{"compound": "In₀.₈₁₂₅Ga₀.₁₈₇₅As₀.₆₈₇₅P₀.₃₁₂₅/In₀.₂₅Al₀.₄₃₇₅Ga₀.₃₁₂₅As, strained to InP (001)", "method": "ML-HSE06 + SOC", "remark": "this method failed a lab check", "valence-band edge of In₀.₈₁₂₅Ga₀.₁₈₇₅As₀.₆₈₇₅P₀.₃₁₂₅ above that of In₀.₂₅Al₀.₄₃₇₅Ga₀.₃₁₂₅As [eV]": 0.07}